Estimates, from a fitted model

Columns: ML-estimated formation enthalpy [eV atom⁻¹]; ML-estimated bulk modulus [GPa]; ML-estimated polycrystalline shear modulus [GPa]; ML-estimated Debye temperature [K]; ML-estimated coefficient of linear thermal expansion [10⁻⁶ K⁻¹]
SiW3: -0.13, 303, 163, 435, 5.6
AgIF2O2: -0.85, 27.4, 9.6, 162, 25.6
MnCu: -0.02, 99, 49.1, 359, 15.6
Zn2Ta2O7: -2.61, 144, 65, 405, 6.6
Tm2Ag6Ge3S12: -0.75, 58, 19.6, 224, 10.0
NaTbCl4: -2.45, 26.2, 10.3, 204, 24.4
CaTaF7: -3.70, 35.5, 23.4, 295, 13.1
ZnMoSO6: -1.69, 37.7, 21.7, 314, 17.2
VCu: 0.05, 154, 60, 397, 11.6
FeBiBr6: -0.70, 13.8, 7.6, 129, 24.6
P6Pb7S17Pt: -0.45, 32.3, 14.3, 182, 17.5
Gd3Cr5O12: -2.97, 187, 94, 543, 7.7
Ce5Ir3: -0.72, 70, 20.7, 151, 10.2
Nd3O4 [No. 220]: -3.70, 137, 49.0, 349, 12.0
ScI3: -1.40, 13.9, 9.2, 134, 24.7
BaSm2O4: -3.56, 110, 56, 359, 11.5
CeTi: -0.04, 44.9, 18.1, 181, 8.7
Tb12Mg3Ti5Co3Ir3: -0.35, 70, 25.2, 195, 10.9
F8O: -0.20, 5.1, 3.66, 157, 40.0
FeB2F8: -2.85, 33.3, 21.5, 382, 17.0
Cs3AlH6: -0.33, 13.6, 9.4, 191, 25.4
CaFeSiO4F: -2.93, 118, 59, 573, 9.0
AlMo3F21: -2.68, 13.6, 11.3, 246, 27.4
ErOF: -4.23, 145, 74, 402, 12.6